Predictions of a model fitted to DFT for possibly hypothetical materials (not first-principles results).

* monoclinic K$_2$Ce$_2$MgSe$_6$ (C2/m, monoclinic): ML-r²SCAN+rVV10 estimated bandgap energy 1.2 eV
* Cs2PrYSb2O9 (Pm): ML-DFT-r2SCAN effective hole mass 4 mₑ
* melt-quenched amorphous 43.9Sc$_2$O$_3$·56.1GeO$_2$: ML-DFT-r2SCAN (remark: a learned potential made the glass) estimated E$_g$ including tail states 3.9 eV
* two-layer SiP: ML-r²SCAN+rVV10 (remark: this method failed a lab check) energy per unit area required to separate the layers 0.25 J/m2
* Y2ZnGeO6 (I-42m), interstitial H: ML-DFT-HSE06 (remark: further charges may be stable) (0/+) CTL above the VBM 4.1 eV
* orthorhombic Ba$_4$Zr$_3$O$_{10}$ (001) (Pbca, orthorhombic): ML-DFT-r2SCAN ionisation energy 4.0 eV
* monoclinic ScIn$_3$N$_4$ (Cm, monoclinic), V$_{In}$: ML-DFT-HSE06 (remark: further charges may be stable) (0/+) CTL above the VBM 1.3 eV
* Ca (111) on a C54-type TiSi$_2$ (010) substrate: ML-r²SCAN+rVV10 (remark: this method failed a lab check) reversible work per unit area to separate the interface into two free surfaces 2.0 J/m2
* ZrMn3Zn9 (C2/m), (20-1) surface: ML-r²SCAN+rVV10 WF 4.3 eV
* BaSnO3/Ba0.5Sr0.5ZrO3 on NdScO3(001): an ML model of a dielectric-dependent hybrid + spin-orbit coupling (remark: this method failed a lab check) conduction-band offset (second layer minus the first layer) 2.2 eV
* cubic Y$_3$ScGa$_4$O$_{12}$ (111) (Ia-3, cubic): ML-DFT-r2SCAN E$_{surf}$ 1.3 J/m2
* Ba3PI2 (C2/m): ML-DFT-HSE06 estimated bandgap energy 0.0 eV
* melt-quenched amorphous 84.4TeO$_2$·15.6Sc$_2$O$_3$: ML-DFT-r2SCAN (remark: a learned potential made the glass) static dielectric constant ε$_0$ 18
* alpha-Cr, isolated W impurity: ML-DFT-r2SCAN enthalpy of solution from the pure element 0.8 eV
* LaScO3/Sr0.5Pb0.5TiO3 on Ba0.5Ca0.5HfO3(001): an ML model of a dielectric-dependent hybrid + spin-orbit coupling (remark: this method failed a lab check) valence-band offset (first layer minus the second layer) -0.9 eV
* In0.3125Al0.6875As0.3125P0.375Sb0.3125/InAs0.25P0.75 on GaAs(001): ML-HSE06 + spin-orbit coupling (remark: this method failed a lab check) conduction-band offset (second layer minus the first layer) -0.4 eV